Surrogate-model predictions

Sn on C's site next to Sn on C's site in 4H-SiC (P63mc) was studied in surrogate HSE06 (remark: shallow levels aren't counted), where its CBM-referenced depth of ε(+1/0) equals 1.94 eV.